Predictions of a model fitted to DFT for possibly hypothetical materials:

compound  space group  case  functional  remark  result
GeSe2  Fdd2, No. 43  F(Se)  ML-HSE06  further charges may be stable  trap level E_t − E_v (+/0) 1.30 eV
Ag3Ca5Cl12F  P63/m, No. 176  Cl(F)  ML-r²SCAN with HSE06 band edges  further charges may be stable  trap level E_t − E_v (0/-) 3.96 eV
cubic CaF2(111) with a hexagonal V2AlC(0001) overlayer, fit 2  -  -  ML-r²SCAN+rVV10  this method failed a lab check  separation work 0.72 J/m^2
PtLa2RaO5  P4/mbm, No. 127  -  ML-r2SCAN  -  B_0 127 GPa
two-layer IBr3  -  -  ML-r²SCAN+rVV10  this method failed a lab check  interfacial work of separation 0.221 J/m^2
Zr5Mn15Nb4V6  Fmm2  V migration by the vacancy mechanism, path: the easiest  ML-r²SCAN on a learned potential's paths  -  migration barrier 1.23 eV
glassy C-Ge (8 at.% Ge, balance C, 3.235 g/cm3)  -  -  ML-r²SCAN+rVV10  a learned potential made the glass  energy of formation 0.57 eV/atom
VScTe  P4/nmm, No. 129  -  ML-r2SCAN  -  formation energy per atom -0.73 eV/atom
GaNaRb2P2  Ibam, No. 72  for T = 300 K  ML-r²SCAN+rVV10  -  isotopically pure κ_ph 2.27 W m⁻¹ K⁻¹
interface between Re(0001) and YOF(0001) (rhombohedral oxyfluoride structure)  -  -  ML-r²SCAN+rVV10 with HSE06 band edges  -  φ_Bn 2.97 eV
a-Ti-Si (32 at.% Si, balance Ti)  -  -  ML-r2SCAN  a learned potential made the glass  density 4.33 g/cc
CsSi  P212121, No. 19  V(Si)×, silicon-rich environment  ML-r²SCAN+rVV10  -  energy of formation 1.30 eV
CaYAgTeSe2  Cmcm  Sr on Ag's site  ML-r²SCAN+rVV10 with HSE06 band edges  further charges may be stable  trap level E_t − E_v (+/0) 1.59 eV
La2Ge5Zn4  Fmmm, No. 69  -  ML-r2SCAN  -  estimated band-gap energy 0.00 eV
two-layer MnMoS4  -  -  ML-r²SCAN+rVV10  this method failed a lab check  interfacial work of separation 0.338 J/m^2
AuAg2Mg(111) surface  P4/mmm, No. 123  -  ML-r2SCAN  -  vacuum work function 4.38 eV